Within ML-r2SCAN+rVV10 with HSE06 band edges, Pm-3m TbZn(110) on I41/a NbO2(101) (remark: this method failed a lab check; 4f levels left out) is found to have an Ec − EF at the interface of 0.34 eV.
a (0001)-oriented In2S3 surface in R-3, No. 148 (from the bulk band edges) was studied in ML-HSE06, where its ionization potential equals 7.14 eV.
Al3C7Fe6Mn15 in P2_1/m, No. 11 was studied in ML-r2SCAN, where its E_form equals -0.08 eV per atom.
largely disordered Pt3Zr on amorphous HfSiO4 was studied in ML-r2SCAN (remark: a learned potential made the glass; this method failed a lab check), where its Φm,eff equals 4.61 eV.